# Predictions of a model fitted to DFT

ML-DFT-r2SCAN gives GaV6Al3Sc2 (P4/mmm, tetragonal) an abs. cross section per particle volume (small sphere in water, 400–700 nm) of 11.5 μm²/μm³.
ML-DFT-r2SCAN gives La2Zn4CuSi4Rh3 (P-62m, hexagonal) a total DOS at the Fermi energy calculated with SOC of 0.398 per eV per atom.
ML-DFT-r2SCAN predicts that Au3Pt (I4/mmm, tetragonal) has an imaginary dielectric function ε2 (interband only) at 0.5 eV of 25.5.
ML-DFT-r2SCAN predicts that Zr10Y9O20 (R-3m, rhombohedral) has a total magnetic moment per atom of 0.001 Bohr magnetons per atom.
ML-r2SCAN with spin–orbit coupling gives PbCa2SrSe4 (P4/mmm, tetragonal) a valence-band spin splitting of 0.00 meV.
ML-DFT-r2SCAN predicts that ZrNb2Si14Ru2O38 (P-3m1) has a volumetric mass density of 3.41 g/cm³.
ML-DFT-r2SCAN gives Au4Pt3Ag8Co12 (Cmmm, orthorhombic) a C11 of 228 GPa.
ML-r2SCAN+U gives calcium orthotellurate (R3, rhombohedral) a B/G of 2.08.